Properties predicted by machine learning (not calculations).

compound	symmetry	system	theory	remark	result
Mn₆Si₃Te₄S₈	#62	-	ML-r2SCAN	without LO-TO splitting	top zone-centre optical mode 531 1/cm
Zr5Si3 on β-Ga2O3(100)	-	-	ML-r2SCAN	-	interfacial energy per unit area (γ_int) -2.19 J m-2
TlSrCd4O(OH)6F5	Pm	(11-2) surface	ML-r2SCAN+rVV10	-	surface energy 0.74 J m-2
Al₅AgSe₈	#111	Se_Al defect	ML-HSE06	further charges may be stable	(+/0) donor level above the valence band 0.41 eV
NiPd	Fd-3m	(311) surface	ML-r2SCAN	-	WF 4.60 eV
amorphous Ge94Al6 oxide	-	-	an ML model of a learned potential	-	mass density 3.10 g/cc
AuV₄GeC₂	#187	-	ML-r2SCAN	-	predicted band gap Eg 0.00 eV
junction between AlSb₀.₆₈₇₅As₀.₃₁₂₅ and AlSb₀.₈₁₂₅As₀.₁₈₇₅ (substrate: InP(001))	-	-	ML-HSE06 with spin–orbit coupling	this method failed a lab check	hole barrier from AlAs₀.₃₁₂₅Sb₀.₆₈₇₅ into AlAs₀.₁₈₇₅Sb₀.₈₁₂₅ -0.11 eV